Rough figures, taken from calculations and perturbed at random.

The approximate hybrid DFT (HSE06) result for the binding energy of the complex (positive means attraction) for neutral pair from neutral constituents of a defect pair of fluorine in an interstitial position and gallium-site calcium (F_i–Ca_Ga) in wurtzite GaN (remark: Ca_Ga–F_i(0) can rearrange into a lower defect; Ca_Ga–F_i can rearrange into a lower defect; F_i can rearrange into a lower defect) is about 0.60 eV.
Property: ideal work of separation; system: the tetragonal Hf2Ge(112)/cubic LaAlO3(110) interface (remark: this method failed a lab check: work of separation); approximate r2SCAN+rVV10 value: about 1.7 J/m^2.
We consider the interface between AlAs and the GaAs(001) substrate, for which the approximate DFT (r2SCAN) band offset VBM(AlAs) − VBM(GaAs) is -0.36 eV.
If you need the dopant energy on the P sublattice deep inside In0.5Al0.5P, relative to the primary interface site for sulfur substituted for phosphorus at the interface of In0.5Al0.5P grown on In0.5Ga0.5P(001) (1.55×10¹⁴ per cm²), approximate DFT (r2SCAN) gives about 0.0 eV.
For a defect pair of gallium-site iron and gallium-site beryllium (Fe_Ga–Be_Ga) in wurtzite GaN, the binding energy of the complex (positive means attraction) for neutral pair from neutral constituents at the approximate hybrid DFT (HSE06) level of theory is 0.27 eV.
Result for RuAl(110)/fluorite-type ThO2(111), approximate r2SCAN+rVV10 with HSE06 band edges level, n-type barrier height: about 1.9 eV.
The predicted partitioning energy (bulk In0.25Ga0.75As minus bulk GaAs) for H_i at the In0.25Ga0.75As/GaAs(001) heterointerface (1.56×10¹⁴ per cm²), using approximate DFT (r2SCAN), is -0.1 eV.
We report the approximate HSE06+SOC band offset VBM(GaAs) − VBM(GaAs0.6875P0.3125) for a GaAs/GaP0.3125As0.6875 heterostructure, strained to AlAs (001) as 0.00 eV.
For Zn migration by the interstitial mechanism in Y2O3 (Ia-3, bixbyite, charge +2), the 3D migration barrier at the approximate DFT (r2SCAN) level of theory is about 0.71 eV.
Approximate dielectric-dependent hybrid+SOC band offset VBM(β-Al0.5In0.5GaO3) − VBM(β-Al1.5In0.5O3) for a β-In0.5Al0.5GaO3/β-In0.5Al1.5O3 heterostructure, strained to β-Al1.5In0.5O3 (−201) (remark: this method failed a lab check: barrier for holes): about 0.21 eV.
The predicted upper limit on E_mig for (1 0 -1) in-plane diffusion for vacancy-mediated gallium diffusion on the titanium sublattice in TiO2 (I41/amd, anatase, charge state -5) (remark: The guest and the vacancy have formal charges of one sign, so they may repel, and be kept together only by the definition), using approximate DFT (r2SCAN), is 2.64 eV.
Next is crystalline TaTi on amorphous HfSiO4 with 2 O/nm² between them (remark: a learned potential made the glass), where approximate DFT (r2SCAN) puts the unrelaxed work of separation at about 2.0 J/m^2.
The approximate DFT (r2SCAN) result for the interface segregation energy E_seg with respect to bulk Si of the Si-on-Si0.75Ge0.25(001) heterojunction with Pb incorporated on an interfacial Ge or Si lattice site (1.66×10¹⁴ per cm²) (remark: the alloy is an ordered stand-in) is about -0.1 eV.
The approximate r2SCAN+rVV10 with HSE06 band edges prediction for the band offset VBM(Te) − VBM(BaTiO3) of trigonal Te(10-10) grown on tetragonal BaTiO3(210) is 1.8 eV.
The table lists the approximate r2SCAN+rVV10 with HSE06 band edges band offset VBM(ZrSeS) − VBM(In2Se3-tet) for the 2D heterostructure In2Se3-tet/ZrSeS (remark: this method failed a lab check: barrier for holes) as about 0.0 eV.
Applied to a-Si0.9Y0.1O1.67N0.19 in contact with 3C-SiC (remark: a learned potential made the glass; this method failed its lab check), approximate r2SCAN with hybrid band edges gives the electron injection barrier as about 3.01 eV.
